The following values are all machine-learning estimates of the named functional's results, rather than calculations or measurements. Some random noise has been added.

Based on ML-predicted r2SCAN, the segregation energy (final minus initial energy as the dopant leaves the semiconductor interior for the best interface site) for a single P atom replacing Si at the junction of YGa2 and Si(111) (remark: an idealized interface) is estimated at about -0.7 eV.
The ML-predicted r2SCAN prediction for the interfacial segregation energy (energy at the preferred interface site, taking the semiconductor interior as zero) of interstitial Ta at the plane of contact between Nb3Au and SiGe(001) (remark: an idealized interface) is about -2.8 eV.
Going by ML-predicted r2SCAN+rVV10, the relaxed separation work for an overlayer of Ru(0001) on rutile-type SnO2(110) with N at 0.20 monolayer coverage at the buried interface (remark: this method failed a lab check: a work of adhesion's change between two substrates) should be 1.85 J/m2.
Evaluating the dopant segregation energy (best interface site relative to the semiconductor interior, negative if the interface is preferred) for the Zn_Si substitutional defect at the buried interface of Sb-covered Si(001) (remark: an idealized interface) with ML-predicted r2SCAN gives -1.5 eV.
The ML-predicted HSE06 value of the defect-pair binding energy (all species neutral, positive for attraction) for a defect pair in Ge (Fd-3m) with the Ru_i defect next to one Zr atom in an interstitial position is about 1.99 eV.
The short answer is that the ML-predicted HSE06 defect-pair binding energy (all species neutral, positive for attraction) for zinc-blende BAs with the Na_B substitutional defect sitting right next to an extra Hf atom between lattice sites is about 3.2 eV.
The neutral-pair binding energy that ML-predicted HSE06 assigns to interstitial Na and Te on the Se sublattice on neighbouring sites in bulk 2H-WSe2 is 0.2 eV.
For a pair of adjacent defects in litharge-type SnO comprising the Br-on-O substitution and As at a site normally held by O (remark: all defects neutral), ML-predicted HSE06 gives the binding energy as 0.9 eV.
If you need the work of separation after relaxation for a layer of Cu(001) on a substrate of ZrC(110) (rock salt structure) with B at 2/3 monolayer coverage sandwiched between them (remark: not checked against measurements), ML-predicted r2SCAN gives about 2.1 J/m².
For the attachment energy (one extra neutral interstitial joining a neutral cluster, positive if bound) of a vacancy whose nearest neighbours include three C in silicon with B at an interstitial site attached, ML-predicted HSE06 yields 4.07 eV.
